1. La₂PtIn₈(112) surface [P4/mmm, tetragonal]: an ML model of the study of adsorption in HSE06 (starting from r2SCAN's structures) HSE06 ΔE_ads(H) -0.2 eV
2. Co₄GeSi₃ [R3, rhombohedral]: ML-DFT (r2SCAN) bulk modulus B 224 GPa